Please note that all values here are machine-learned estimates of the indicated method's results, not actual calculations or measurements. Some random noise has been added.

This section concerns a substitutional Sn atom at the interface between Pt₂Sn₃ and Si(001) (remark: an idealized interface), whose segregation energy (best interface site versus semiconductor bulk, negative values favour pile-up) in estimated r2SCAN meta-GGA is -0.8 eV.
With the estimated r2SCAN meta-GGA functional, the segregation energy (negative when the best interface site is more stable than a site inside the semiconductor) for interstitial Au at an interface site in the NiAs/Ge(001) stack (remark: an idealized interface) works out to about -2.3 eV.
In the case of a single H interstitial at the plane of contact between Ru₂Si and Ge(110) (remark: an idealized interface), the segregation energy (dopant energy at the best interface site minus that inside the semiconductor) from estimated r2SCAN meta-GGA is -1.2 eV.
With the estimated r2SCAN meta-GGA functional, the segregation energy per dopant atom for Se occupying one Si site located at the Si(110)/Ga (α-gallium) boundary (remark: an idealized interface) works out to -2.0 eV.
We consider C on a host lattice site at the interface of Si(001) with an overlayer of TiRu (remark: an idealized interface), for which the estimated r2SCAN meta-GGA dopant segregation energy is -1.0 eV.
In this work, the segregation energy (minimum dopant energy over interface sites minus its energy within the semiconductor) for one Au atom in an interstitial position at the plane of contact between Ni₃Sn₄ (relaxed from COD 2106093) and Si(001) (remark: an idealized interface) at the estimated r2SCAN meta-GGA level is -2.33 eV.
If you need the segregation energy per dopant atom for an interstitial N atom located at the Si(111)/Gd₅Si₃ boundary (remark: an idealized interface), estimated r2SCAN meta-GGA gives about -3.58 eV.
Going by estimated r2SCAN meta-GGA, the interface segregation energy for the Al_i defect located at the Si(001)/BaSi (relaxed from COD 2311051) boundary (remark: an idealized interface) should be -2.26 eV.
The estimated r2SCAN meta-GGA prediction for the interfacial segregation energy (energy at the preferred interface site, taking the semiconductor interior as zero) of a single P atom replacing Si at the interface of VSi₂ (CrSi2 type) on Si(110) (remark: an idealized interface) is about -1.1 eV.
Result for an interstitial Fe atom at the YZn/Si(110) interface (remark: an idealized interface), estimated r2SCAN meta-GGA level, energy of segregation (dopant at the optimal interface site minus dopant in the semiconductor): -2.50 eV.
With exchange and correlation described by estimated r2SCAN meta-GGA, the energy of segregation (dopant at the optimal interface site minus dopant in the semiconductor) for an extra Li atom between lattice sites where Lu₃Si₅ meets Ge(001) (remark: an idealized interface) is about -0.41 eV.
